NbIr(100)/HfS2(0001) by ML-r2SCAN+rVV10 (remark: this method failed a lab check) -> work of separation 1.9 J/m²
YB2(11-20)/Na2PtO2(001) by ML-r2SCAN+rVV10 (remark: this method failed a lab check) -> work of separation 1.4 J/m²
I41md TaAs(001) on I4/mmm Hf3Te2(001) by ML-r2SCAN+rVV10 (remark: this method failed a lab check) -> work of separation 1.8 J/m²
MgNb2O6(100)/rhombohedral LaAlO3(0001) by ML-r2SCAN+rVV10 (remark: this method failed a lab check) -> work of separation 2.1 J/m²
Pnma PdSi(011) on P6422 TaSi2(0001) by ML-r2SCAN+rVV10 (remark: this method failed a lab check) -> work of separation 2.9 J/m²
Sr3SnO(110)/CdSnAs2(100) by ML-r2SCAN+rVV10 (remark: this method failed a lab check) -> work of separation 1.3 J/m²
RuO2(101)/LaCuOSe(101) by ML-r2SCAN+rVV10 (remark: this method failed a lab check) -> work of separation 1.2 J/m²
Sn(101)/tetragonal GeO2(110), lattice match 2 by ML-r2SCAN+rVV10 (remark: this method failed a lab check) -> work of separation 1.0 J/m²
Nb2Se3(10-1)/MgGeAs2(100) by ML-r2SCAN+rVV10 (remark: this method failed a lab check) -> work of separation 0.5 J/m²
BaNbO3(110)/Rb2SnCl6(111) by ML-r2SCAN+rVV10 (remark: this method failed a lab check) -> work of separation 1.1 J/m²
I41/amd BaCu2O2(001) on Fm-3m BaO(100) by ML-r2SCAN+rVV10 (remark: this method failed a lab check) -> work of separation 1.5 J/m²
Sn(100)/TiRe(111) by ML-r2SCAN+rVV10 (remark: this method failed a lab check) -> work of separation 3.6 J/m²
hexagonal CdS(0001)A/cubic ZrO2(110) by ML-r2SCAN+rVV10 (remark: this method failed a lab check) -> work of separation 0.9 J/m²
F-43m GaP(110) on Pnma SrHfO3(001) by ML-r2SCAN+rVV10 (remark: this method failed a lab check) -> work of separation 1.5 J/m²
Fm-3m CaF2(111) on P4mm BaTiO3(110) by ML-r2SCAN+rVV10 (remark: this method failed a lab check) -> work of separation 1.1 J/m²
Ba2ZrO4(001)/LaOS(110) by ML-r2SCAN+rVV10 (remark: this method failed a lab check) -> work of separation 0.8 J/m²